Source of all values: a machine-learned model estimating the named method's output, not calculations or measurements. Some random noise has been added.

For the neutral binding energy (referenced to the two isolated neutral defects, positive if pairing is favoured) for anatase TiO2 containing the Pt_i defect and Cl substituting for O as nearest neighbours, the ML-predicted HSE06 value is -0.1 eV.
If you need the dopant segregation energy (positive if the dopant prefers the semiconductor interior to every interface site) for the Mn interstitial at the interface of V3Ge on SiGe(001) (remark: an idealized interface), ML-predicted r2SCAN gives about -2.7 eV.
Estimated relaxed separation work (lower of the values for leaving the impurity on the film or on the substrate) for Sn(100) on fluorite-type CoSi2(111) with F at a coverage of 0.50 ML between them (remark: this method has passed no lab check, and failed one on pairs that react) (ML-predicted r2SCAN+rVV10): 0.9 J/m2.
Q: What is the ML-predicted HSE06 neutral complex binding energy for bixbyite Sc2O3 containing one As atom in place of a host O atom and interstitial Zn as nearest neighbours? A: 3.14 eV.
The ML-predicted r2SCAN+rVV10 result for the relaxed separation work of W(110) on tugarinovite-type WO2(111) with Ti at a coverage of 0.38 ML between them (remark: this method has passed no lab check, and failed one on pairs that react) is 3.32 J/m2.
Result for the defect in Ge (Fd-3m) made by adding Mo at an interstitial site to the dopant-decorated vacancy Sb3V, ML-predicted HSE06 level, trapping energy (energy released when the neutral cluster binds one more neutral interstitial): 2.1 eV.
Note that the ML-predicted HSE06 capture energy (drop in energy on adding one neutral interstitial to the neutral cluster) for germanium containing H at an interstitial site attached to a vacancy whose nearest neighbours include three Be is 2.35 eV.
Property: pair binding strength (energy by which the neutral pair lies below its separate neutral constituents); system: F at a site normally held by P and O substituting for P in adjacent positions in the GaP (F-43m) lattice; ML-predicted HSE06 value: 0.6 eV.
In the ML-predicted r2SCAN+rVV10 description of an overlayer of Ru(0001) on Si-ended X1 oxyorthosilicate-type La2SiO5(010) with a sheet density of 4.8e14 C atoms per cm² at the buried interface (remark: this method failed a lab check: a work of adhesion's change between two substrates), the work of separation (relaxed, with the impurity staying on whichever surface gives the lower energy) is 1.0 J/m².
The ML-predicted HSE06 number for the defect-pair binding energy (all species neutral, positive for attraction) of Na occupying one Mo site paired with La occupying one Mo site at nearest-neighbour distance in monolayer MoS2 is about 0.94 eV.
Within ML-predicted HSE06, the neutral-state binding energy for substitutional Te on the Se site and W at a site normally held by Mo on neighbouring sites in monolayer MoSe2 comes to about 0.33 eV.
